Surrogate-model predictions

With ML-r2SCAN+rVV10, we obtain for a film of hexagonal Pt2B(0001) on hexagonal WN(0001) a work of separation of 5.28 J/m². With ML-r2SCAN+rVV10, we obtain for orthorhombic perovskite-type NaTaO3(120) with an Au(111) overlayer (remark: this method failed a lab check: a work of adhesion's change between two substrates) a work of separation of 0.54 J/m². With ML-r2SCAN+rVV10, we obtain for scheelite-type SrMoO4(001) with a Ga(010) overlayer (remark: this method failed a lab check: a work of adhesion's change between two substrates) a work of separation of 0.33 J/m². Calculations on Pnnm In4Te3(010) on Pnma Rb2ZnCl4(010) with ML-r2SCAN+rVV10 yield a work of separation of 0.21 J/m². Calculations on a film of face-centered cubic Th(100) on trigonal HfS2(0001) with ML-r2SCAN+rVV10 (remark: this method failed a lab check: work of separation) yield a work of separation of 1.65 J/m². Calculations on a film of cubic HfRu(100) on B1 TbTe(100) with ML-r2SCAN+rVV10 yield a work of separation of 2.36 J/m². With ML-r2SCAN+rVV10, we obtain for TiO2-terminated cubic perovskite-type SrTiO3(001) with a Cr(110) overlayer (remark: this method failed a lab check: a work of adhesion's change between two substrates) a work of separation of 2.2 J/m². Calculations on a film of cubic ScPt(110) on orthorhombic La2TiO5(100) with ML-r2SCAN+rVV10 (remark: this method failed a lab check: work of separation) yield a work of separation of 1.8 J/m².